Surrogate-model predictions

estimated r²SCAN+rVV10 predicts that WTe2(001) grown on CsAgO(110) (remark: this method failed a lab check: work of separation) has a work of separation of 0.37 J/m².
estimated r²SCAN+rVV10 gives P4/mmm TiAlN2(001) [rock salt (100)] on Cmcm VB(010) a work of separation of 6.55 J/m².
estimated r²SCAN+rVV10 predicts that Rh(001) on top of tugarinovite-structured WO2(111) (remark: this method has passed no lab check, and failed one on pairs that react) has a work of separation of 2.42 J/m².
estimated r²SCAN+rVV10 predicts that Cu3TaSe4(100) grown on AgBr(100) has a work of separation of 0.74 J/m².
estimated r²SCAN+rVV10 gives Nb2B3(010) grown on LaMg(110) a work of separation of 3.09 J/m².
estimated r²SCAN+rVV10 gives W(110) on top of BaO-terminated cubic perovskite-structured BaSnO3(001) (remark: this method failed a lab check: a work of adhesion's change between two substrates) a work of separation of 1.22 J/m².
estimated r²SCAN+rVV10 gives TaSi2(0001) grown on SrF2(111) (remark: this method failed a lab check: work of separation) a work of separation of 0.78 J/m².
estimated r²SCAN+rVV10 gives HfGeTe4(010) grown on Na3OCl(110) a work of separation of 0.35 J/m².